Estimates, from a fitted model

Columns: ML-estimated enthalpy of formation [eV per atom]; ML-estimated thermal conductivity [W/(cm K)]
Cs4FeZn4F14 = -2.81 0.0122
Cl0.05N0.95O2 = -0.11 0.0216
PrFe2Cl7 = -1.72 0.0095
Cd3Te2Br2 = -0.72 0.0064
Cu2MnSnTe4 = -0.27 0.0225
GdMn6Co6 = -0.14 0.145
CrCdBr5 = -1.02 0.0090
Sc4GeO8 = -3.48 0.056